None of the values below was calculated or measured; each is a machine-learned estimate of what the named method would yield. Some random noise has been added.

With exchange and correlation described by ML-estimated r2SCAN, the segregation energy (negative when the best interface site is more stable than a site inside the semiconductor) for interstitial tantalum at the Si(100) face beneath a layer of Sb (remark: an idealized interface) is -0.8 eV.
The ML-estimated HSE06 functional places the binding energy of the complex (neutral pair from neutral constituents, positive = bound) for Au in an interstitial position next to Ni in an interstitial position in 3C-SiC at 2.0 eV.
Turning to a pair made of yttrium on a lattice site and interstitial cobalt in diamond cubic silicon, the ML-estimated HSE06 binding energy (positive if they attract) (between neutral defects) amounts to about 2.2 eV.
ML-estimated HSE06 puts the E_bind (neutral defects, > 0 is attractive) for a nearest-neighbor Feᵢ–V_Si pair in diamond cubic elemental silicon at 3.8 eV.
In this work, the E_b for neutral defects (> 0 is attractive) for Ge_Zr–N_O in monoclinic zirconium oxide at the ML-estimated HSE06 level is 0.3 eV.
The ML-estimated HSE06 value of the binding energy (positive if they attract) (between neutral defects) for a pair made of sodium on the silicon site and an interstitial sulfur atom in zircon-type hafnium silicate is 7.2 eV.
Question: For tellurium at a site normally held by Ge located at the Ge(100)/ScSb boundary (remark: an idealized interface), what is the segregation energy (best interface site versus semiconductor bulk, negative values favour pile-up) in ML-estimated r2SCAN? Answer: -3.3 eV.
We consider an adsorbed niobium atom and an adsorbed vanadium atom in adjacent positions in the 1L WS2 lattice, for which the ML-estimated HSE06 defect-pair binding energy (all species neutral, positive for attraction) is 3.1 eV.
We report the ML-estimated HSE06 complex binding energy for neutral defects (positive = bound) for N on As's site next to interstitial B in zinc-blende AlAs (F-43m) as 2.9 eV.
The ML-estimated HSE06 number for the complex binding energy (neutral defects, positive if bound) of substitutional tin next to the ruthenium interstitial in diamond-cubic germanium is 0.28 eV.
